Estimated by a model fitted to DFT

crystal	theory	remark	ideal work of separation [J/m2]
R-3m SrNiF6(11-20) on P42/mnm Bi2MgO6(110)	ML-predicted r2SCAN+rVV10	-	0.44
Fm-3m Ir(110) on Pbcn W2C(101)	ML-predicted r2SCAN+rVV10	-	5.94
fergusonite GdNbO4(110) deposited on hexagonal AlN(10-10)	ML-predicted r2SCAN+rVV10	-	1.93
Mn5Si3-type Y5Si3(0001) deposited on orthorhombic IrGe(101)	ML-predicted r2SCAN+rVV10	-	3.45
cubic Ni3Ge(100) deposited on tetragonal BaS3(001)	ML-predicted r2SCAN+rVV10	this method failed a lab check: work of separation	2.97
Fd-3m MgAl2O4(100) on P-3m1 BaMg2Sb2(0001)	ML-predicted r2SCAN+rVV10	-	1.54
tetragonal Zr2Ni(101) deposited on tetragonal TiH2(101)	ML-predicted r2SCAN+rVV10	-	2.41
P-62m Pt2Ge(10-11) on P4132 Mo3Al2C(100)	ML-predicted r2SCAN+rVV10	-	3.82
tetragonal ScPO4(110) deposited on orthorhombic RuGa2(010)	ML-predicted r2SCAN+rVV10	-	0.48
Pm-3m HfIr3(100) on C2/m Nb2Se(001)	ML-predicted r2SCAN+rVV10	-	2.87
tetragonal CoSn2(110) deposited on orthorhombic AlTaO4(010)	ML-predicted r2SCAN+rVV10	this method failed a lab check: work of separation	0.61
Cmcm ZrGe2(010) on Pm-3m PbTiO3(100)	ML-predicted r2SCAN+rVV10	this method failed a lab check: work of separation	2.57